Machine-learning estimates, not calculations

With ML-estimated r2SCAN+rVV10, we obtain for Pm(0001) [P6$_{3}$/mmc]/HfN(100) [Fm-3m] a separation work of 2.14 J/m2.
Calculations on ZrB$_{2}$(11-20) [P6/mmm]/MgCu$_{2}$(100) [Fd-3m] with ML-estimated r2SCAN+rVV10 yield a separation work of 3.23 J/m2.